* Co2B3 [P63/mmc]: ML-r2SCAN meta-GGA (remark: without LO-TO splitting) top optical phonon 820 cm⁻¹
* HfTiRu2 [P4/mmm]: ML-r2SCAN meta-GGA (remark: without LO-TO splitting) top optical phonon 257 cm⁻¹